Estimates, from a fitted model

Columns: ML-estimated volume per atom [Å^3]; ML-estimated highest phonon frequency [cm^-1]
FeAsO3, 12.77 838
Cu3Li2Se4O12, 13.15 879
Hg2NiNd2Rb2Se7, 28.4 237
Ga3HfRb11F24, 18.30 545
Zr3SCuH5BrN3, 13.42 1946
RbMn0.75Mg0.25As, 27.8 310
OsNd3S7, 21.2 394
NbH10N2O7, 8.95 3369
Sr3In3Si2Au (space group P-62m), 26.2 279
CuHgHSO5, 11.86 2416
LiC2N3 (space group Cmcm), 10.68 2351
GaZnNd3Se7 (space group P63, #173), 24.9 266
NaBaH3C2P2O7, 12.03 2395
Ir3S8H2Cl2O8, 17.21 1636
Na3N5Cl4O4, 17.21 1529
Eu2CaO4 (space group Cccm, #66), 14.53 556
Ni2Li2C3O9, 9.13 1537
ZnY2S4, 23.6 359
Al0.9In0.1GaP2, 20.6 445
Pr2P3Ni, 20.2 339
FeGeBO4, 10.41 1239
BaTb2NiS5, 22.2 380
Ca2SbI, 34.5 202
Mn2Sr2S2OF2, 16.98 449
CdCa, 28.0 142
SnAg2SeO4F3, 14.40 844
Ag3Ga3Al12SmS12Br (space group P6322, #182), 21.5 484
Ba0.5Ca0.5SnO3, 13.22 767
Pr2Cd3As4S12 (space group C2/m), 23.0 372
Al2SrGe2O8, 14.34 958
Re2C3I4S3 (space group C2/c), 27.2 1186
Ti8La10O3, 24.3 338